Crystal; Theory; Remark; Work of adhesion [J m⁻²]
bilayer P; ML-r²SCAN+rVV10; this method failed a lab check; 0.374